Machine-learning estimates, not calculations

When the Na–Se complex (Na_i–Se_Si) in Si-I is calculated with ML-HSE06, the binding energy (positive if they attract) (Se_Si(0) + Na_i(+1) + e⁻ → Se_Si–Na_i(0)) is 0.57 eV.
We ran ML-predicted HSE06 on C on N's site next to La on Ga's site in wurtzite GaN (space group P63mc) and found that its binding energy (positive if they attract) (Fermi level at the conduction band's bottom) is -0.35 eV.
We ran estimated HSE06 on the Sn–Ge complex (Sn_Zr–Ge_Zr) in baddeleyite (ZrO2) and found that its binding energy (positive if they attract) (Ge_Zr(+1) + Sn_Zr(0) → Ge_Zr–Sn_Zr(+1)) is 0.24 eV.
When the Si–C complex (Si_Al–C_La) in rhombohedral LaAlO3 is calculated with ML-estimated HSE06, the binding energy (positive if they attract) (C_La(-4) + Si_Al(+1) → C_La–Si_Al(-3)) is 0.91 eV.
We ran estimated HSE06 on the Te–Si complex (Te_O–Si_In) in bixbyite In2O3 and found that its binding energy (positive if they attract) (Fermi level at the host's own trapped hole's level) is 0 eV.
When Au on C's site next to interstitial C in C (space group Fd-3m) is calculated with ML-estimated HSE06, the binding energy (positive if they attract) (between neutral defects) is 4.71 eV.
We ran ML-HSE06 on C on O's site next to interstitial K in rutile SnO2 (space group P42/mnm) and found that its binding energy (positive if they attract) (Fermi level at mid-gap) is -0.55 eV.
We ran ML-estimated HSE06 on the vacancy–Na complex (Va_O–Na_Si) in alpha-quartz SiO2 and found that its binding energy (positive if they attract) (between neutral defects) is 5.51 eV.
When the F–O complex (F_i–O_S) in sphalerite (ZnS) is calculated with estimated HSE06, the binding energy (positive if they attract) (Fermi level at the valence band's top) is 0.71 eV.
We ran ML-HSE06 on Cd on Al's site next to N on O's site in θ-Al2O3 (space group C2/m) and found that its binding energy (positive if they attract) (between neutral defects) is 1.33 eV.
When the Be–O complex (Be_i–O_N) in h-BN (space group P63/mmc) is calculated with ML-estimated HSE06, the binding energy (positive if they attract) (Fermi level at the valence band's top) is -3.34 eV.
We ran surrogate HSE06 on the Fe–Al complex (Fe_i–Al_Ge) in diamond-cubic Ge and found that its binding energy (positive if they attract) (between neutral defects) is 1.03 eV.
When Mn on Si's site next to O on N's site in Si2N2O (space group Cmc21) is calculated with surrogate HSE06, the binding energy (positive if they attract) (Mn_Si(0) + O_N(+1) → Mn_Si–O_N(+1)) is 0.7 eV.
We ran surrogate HSE06 on As on O's site next to Cd on Ga's site in InGaZnO4 (space group P2/m) (an ordered alloy) and found that its binding energy (positive if they attract) (As_O(+2) + Cd_Ga(-1) → As_O–Cd_Ga(+1)) is 1.29 eV.
We ran surrogate HSE06 on interstitial H next to interstitial Na in HfSiO4 (space group I41/amd) and found that its binding energy (positive if they attract) (between neutral defects) is 4.26 eV.
We ran ML-estimated HSE06 on As on Ge's site next to P on Ge's site in rutile GeO2 (space group P42/mnm) and found that its binding energy (positive if they attract) (As_Ge(+1) + P_Ge(+1) → As_Ge–P_Ge(+2)) is -0.25 eV.
We ran surrogate HSE06 on Sc on Hf's site next to interstitial Li in HfO2 (space group Pca21) and found that its binding energy (positive if they attract) (Fermi level at the host's own trapped hole's level) is 0.05 eV.
We ran ML-predicted HSE06 on the Mn–Y complex (Mn_i–Y_Zr) in HfZrO4 (space group Pc) (ordered arrangement of the alloy atoms) and found that its binding energy (positive if they attract) (Y_Zr(-1) + Mn_i(0) → Y_Zr–Mn_i(-1)) is 0.16 eV.
We ran estimated HSE06 on Li on Be's site next to interstitial Fe in wurtzite BeO (space group P63mc) and found that its binding energy (positive if they attract) (Li_Be(-1) + Fe_i(+2) → Li_Be–Fe_i(+1)) is 1.96 eV.
We ran estimated HSE06 on the Cl–As complex (Cl_Si–As_Si) in 4H-SiC and found that its binding energy (positive if they attract) (As_Si(+1) + Cl_Si(+3) → As_Si–Cl_Si(+4)) is -1.4 eV.
When the K–C complex (K_Sn–C_O) in α-SnO is calculated with ML-predicted HSE06, the binding energy (positive if they attract) (Fermi level at mid-gap) is 1.12 eV.
We ran estimated HSE06 on the Mg–Be complex (Mg_Si–Be_Si) in β-Si3N4 (space group P63/m) and found that its binding energy (positive if they attract) (Be_Si(-2) + Mg_Si(-2) → Be_Si–Mg_Si(-4)) is -2.15 eV.
We ran ML-estimated HSE06 on the Co–Re complex (Co_i–Re_Zn) in zincite (ZnO) and found that its binding energy (positive if they attract) (Re_Zn(+2) + Co_i(+1) → Re_Zn–Co_i(+3)) is -1.05 eV.
When Cu on Ga's site next to Li on Ga's site in beta-Ga2O3 (space group C2/m) is calculated with ML-predicted HSE06, the binding energy (positive if they attract) (Cu_Ga(-2) + Li_Ga(-2) → Cu_Ga–Li_Ga(-4)) is -1.4 eV.
When the O–N complex (O_i–N_i) in zinc-blende GaAs (space group F-43m) is calculated with ML-predicted HSE06, the binding energy (positive if they attract) (between neutral defects) is 0.66 eV.
When the Li–vacancy complex (Li_i–Va_Al) in 2H-AlN is calculated with ML-predicted HSE06, the binding energy (positive if they attract) (between neutral defects) is 6.02 eV.
When Nb on Mo's site next to interstitial C in 2H-MoS2 (space group P63/mmc) is calculated with surrogate HSE06, the binding energy (positive if they attract) (Nb_Mo(-1) + C_i(+2) → Nb_Mo–C_i(+1)) is 1.2 eV.